Surrogate-model predictions

NiGe(001) (Pnma)/AgAuF4(112) (I4/mcm) junction by estimated r²SCAN+rVV10 (remark: this method failed a lab check: work of separation) -> ideal work of separation 1.43 J/m^2
ZrW2(110) (Fd-3m)/ScNiBi(110) (F-43m) junction by estimated r²SCAN+rVV10 (remark: this method failed a lab check: work of separation) -> ideal work of separation 3.24 J/m^2
Sc(0001) coating on SrO(001) (rock salt structure) by estimated r²SCAN+rVV10 (remark: this method failed a lab check: a work of adhesion's change between two substrates) -> ideal work of separation 1.23 J/m^2
VB(010) (Cmcm)/La4O4Se3(100) (Amm2) junction by estimated r²SCAN+rVV10 (remark: this method failed a lab check: work of separation) -> ideal work of separation 1.74 J/m^2
Pm-3m PrCd(111) on Pm-3m PrHg(110) by estimated r²SCAN+rVV10 -> ideal work of separation 1.86 J/m^2
NbPd3(001) (I4/mmm)/CaSnO3(010) (Pnma) junction by estimated r²SCAN+rVV10 (remark: this method failed a lab check: work of separation) -> ideal work of separation 3.82 J/m^2
Fm-3m Pt(110) on P63/mmc Ti2InN(0001) by estimated r²SCAN+rVV10 -> ideal work of separation 6.27 J/m^2
P4/nmm BaHCl(001) on P42/mnm MnO2(100) by estimated r²SCAN+rVV10 -> ideal work of separation 0.78 J/m^2
TaC(100) (Fm-3m)/CuAlTe2(001) (I-42d) junction by estimated r²SCAN+rVV10 (remark: this method failed a lab check: work of separation) -> ideal work of separation 0.62 J/m^2
P63/mmc Hf2S(0001) on Pnma GdAlO3(110) by estimated r²SCAN+rVV10 (remark: this method failed a lab check: work of separation) -> ideal work of separation 2.34 J/m^2
NbAs(103) (I41md)/ZrSe3(001) (P21/m) junction by estimated r²SCAN+rVV10 (remark: this method failed a lab check: work of separation) -> ideal work of separation 0.58 J/m^2
NiSi(001) (Pnma)/Mo2GaC(10-12) (P63/mmc) junction by estimated r²SCAN+rVV10 -> ideal work of separation 2.99 J/m^2
Pt3Te4(0001) (R-3m)/InSe(0001) (R3m) junction by estimated r²SCAN+rVV10 (remark: this method failed a lab check: work of separation) -> ideal work of separation 0.35 J/m^2
Pm-3n Nb3Sn(100) on R-3m KLaO2(10-14) by estimated r²SCAN+rVV10 (remark: this method failed a lab check: work of separation) -> ideal work of separation 1.43 J/m^2
VN(100) (Fm-3m)/NbN(100) (Fm-3m) junction by estimated r²SCAN+rVV10 -> ideal work of separation 1.54 J/m^2
I-42d AgGaTe2(101) on P42/nmc HfO2(101) by estimated r²SCAN+rVV10 -> ideal work of separation 0.46 J/m^2
Pm-3m VIr3(100) on Pm-3m RbMnF3(100) by estimated r²SCAN+rVV10 (remark: this method failed a lab check: work of separation) -> ideal work of separation 1.6 J/m^2
TbAsO4(100) (I41/amd)/YVO4(100) (I41/amd) junction by estimated r²SCAN+rVV10 -> ideal work of separation 1.65 J/m^2
Im-3m W(100) on Pnma Li3PO4(100) by estimated r²SCAN+rVV10 (remark: this method failed a lab check: work of separation) -> ideal work of separation 0.86 J/m^2
Y2BiO2(101) (I4/mmm)/LiCl(100) (Fm-3m) junction by estimated r²SCAN+rVV10 (remark: this method failed a lab check: work of separation) -> ideal work of separation 0.73 J/m^2
Ta2AlC(0001) (P63/mmc)/Zr2Si(101) (I4/mcm) junction by estimated r²SCAN+rVV10 -> ideal work of separation 4.15 J/m^2
CaMg2N2(0001) (P-3m1)/AuBr(001) (P42/ncm) junction by estimated r²SCAN+rVV10 -> ideal work of separation 0.43 J/m^2
Co(0001) coating on KTaO3(110) (cubic perovskite structure) by estimated r²SCAN+rVV10 (remark: this method failed a lab check: a work of adhesion's change between two substrates) -> ideal work of separation 1.12 J/m^2
Au(001) coating on MgAl2O4(001) (spinel structure) by estimated r²SCAN+rVV10 (remark: this method failed a lab check: a work of adhesion's change between two substrates) -> ideal work of separation 0.73 J/m^2
Bi2O2Se(101) (I4/mmm)/YCuS2(100) (Pnma) junction by estimated r²SCAN+rVV10 -> ideal work of separation 0.89 J/m^2
Sr(111) coating on TiSi(110) (FeB structure) by estimated r²SCAN+rVV10 (remark: this method has passed no lab check, and failed one on pairs that react) -> ideal work of separation 1.68 J/m^2
Zn(0001) on BeAl2O4(101) (olivine structure) by estimated r²SCAN+rVV10 (remark: this method failed a lab check: a work of adhesion's change between two substrates) -> ideal work of separation 0.68 J/m^2
Re(0001) coating on SrO(001) (rock salt structure) by estimated r²SCAN+rVV10 (remark: this method failed a lab check: a work of adhesion's change between two substrates) -> ideal work of separation 1.01 J/m^2
MgAu(111) (Pm-3m)/Ti2GaN(0001) (P63/mmc) junction by estimated r²SCAN+rVV10 -> ideal work of separation 3.4 J/m^2
Fdd2 PdF4(010) on Pbcn AlTaO4(010) by estimated r²SCAN+rVV10 -> ideal work of separation 1.13 J/m^2
CsCl(110) (Pm-3m)/Ba2HfS4(001) (I4/mmm) junction by estimated r²SCAN+rVV10 -> ideal work of separation 0.31 J/m^2
Cd(0001) (P63/mmc)/Ca2Al2O5(010) (Ima2) junction by estimated r²SCAN+rVV10 (remark: this method failed a lab check: work of separation) -> ideal work of separation 0.73 J/m^2